Output of a DFT surrogate (not calculations)

[ML-r2SCAN meta-GGA] Ni0.71K0.13Ta0.09Zr0.07 amorphous alloy (remark: a learned potential made the glass; the modulus is about 15% above a fully relaxed glass's): Young's modulus (Y) = 63 GPa
[ML-DD-r²SCANH with spin-orbit coupling] Fr1 S3 Sc1 Zn1 in No. 63: estimated VBM–CBM gap = 3.82 eV
[ML-HSE06 with spin–orbit coupling] In0.875Ga0.125As/AlAs on GaP0.8125Sb0.1875(001) (remark: this method failed a lab check): valence band offset of In0.875Ga0.125As with respect to AlAs = 0.87 eV
[ML-r²SCAN+rVV10] Cl1 F1 Mn1 in No. 129: ΔH_f = -2.32 eV per atom
[ML-r²SCAN+rVV10] C16H12InN6S2 (110) surface in No. 15, from the bulk band edges: VBM depth below vacuum = 5.92 eV
[ML-r²SCAN+rVV10] Mg1 Na2 Se4 Si1 in No. 121, for T = 300 K: lattice thermal conductivity κ_l in the absence of isotopic disorder = 1.11 W m-1 K-1
[ML-r2SCAN meta-GGA] TaCr2 on GaN(000-1): interfacial energy γ = 1.39 J m-2
[ML-r2SCAN meta-GGA] Fe3 Mo3 P2 Si1 in No. 189: estimated VBM–CBM gap = 0.00 eV
[ML-r2SCAN meta-GGA] Co7 Pd1 in No. 225: B_0 = 204 GPa
[ML-r2SCAN meta-GGA] Mg1 Ni2 P2 in No. 139, paired Mg-on-Ni and Ni-on-Mg antisites, charge: 0: ΔE for site exchange of a nearby atom pair = 2.17 eV
[ML-r2SCAN meta-GGA] LaZr3N4 in Pm-3m: room-temperature resistivity = 25.6 micro-ohm cm
[ML-HSE06 with spin–orbit coupling] CdSe0.375S0.625/Hg0.375Cd0.625S0.25Te0.75 heterojunction on a (001) CdTe substrate (remark: this method failed a lab check): valence band offset of CdS0.625Se0.375 with respect to Hg0.375Cd0.625S0.25Te0.75 = -0.63 eV
[ML-HSE06 hybrid DFT] Ba1 In2 O4 in No. 11, nitrogen atom occupying an oxygen lattice site (remark: further charges may be stable): transition level ε(1+/0) measured from the VBM = 0.81 eV
[ML-r²SCAN+rVV10] two-layer Nb2Te6I slab (remark: this method failed a lab check): energy per unit area required to separate the layers = 0.309 J m-2
[ML-r²SCAN+rVV10] F-43m GaN(100) on Fm-3m CaS(100) (remark: this method failed a lab check): work per unit area to separate the interface into two free surfaces = 1.77 J m-2
[ML-r²SCAN+rVV10] ML SnS2 contacted by CoSi2(111): ideal work of separation (unrelaxed) = 0.90 J m-2
[ML-r²SCAN+rVV10] C17H15N2O3P in No. 111: m_h* = 9.3 m₀
[ML-r2SCAN meta-GGA] face-centered cubic Pt, dilute Nb impurity: solution energy relative to the elemental solute = -3.55 eV
[ML-HSE06 hybrid DFT] K3 O4 Sb1 in No. 2: estimated VBM–CBM gap = 4.13 eV
[ML-r²SCAN with HSE06 band edges] Al1 Ba1 F1 O4 Sr2 in No. 140, sulfur atom occupying a fluorine lattice site, growth conditions most conducive to defect formation (remark: further charges may be stable): defect formation energy at mid-gap = 1.40 eV
[ML-r2SCAN meta-GGA] Ba12 O17 Ru3 in No. 71: modulus of rigidity = 44.2 GPa
[ML-r²SCAN with HSE06 band edges] lapieite (CuNiSbS3), cobalt atom occupying a nickel lattice site (remark: further charges may be stable): transition level ε(1+/0) measured from the VBM = 0.48 eV
[ML-r²SCAN+rVV10] a-Zr0.61Si0.35Ga0.04O1.98 (remark: a learned potential made the glass): formation energy E_f = -3.33 eV per atom
[ML-r²SCAN+rVV10 with HSE06 band edges] Pb(111)/La-terminated X1 oxyorthosilicate-type La2SiO5(010): barrier height Φ_Bn = 2.42 eV
[ML-r2SCAN meta-GGA] As4 Zn1 in No. 19, temperature: 300: isotopically pure average lattice thermal conductivity at 300 K (r2SCAN, BTE) = 2.87 W m-1 K-1
[ML-r²SCAN with HSE06's shift] amorphous Ti72Ba20La8 oxide (remark: a learned potential made the glass; this method failed a lab check): estimated Tauc gap = 4.31 eV
[ML-r2SCAN meta-GGA] InGaP2(001)/Y2C interface: interfacial energy γ = -2.06 J m-2
[ML-r2SCAN meta-GGA] Cs4LuGa7B4F32 in P-3m1: ΔH_f = -3.02 eV per atom
[ML-r²SCAN+rVV10] ML SnSe2 contacted by Co(10-10): ideal work of separation (unrelaxed) = 4.91 J m-2
[ML-r2SCAN meta-GGA] Ca2MgRuO6 in C2/m: B_0 = 150 GPa
[ML-r2SCAN meta-GGA] Fe1 Rh2 Si1 in No. 123: plasma frequency = 4.18 eV
[ML-r²SCAN+U] AuKF4 in Cmcm: m_h* = 4.6 m₀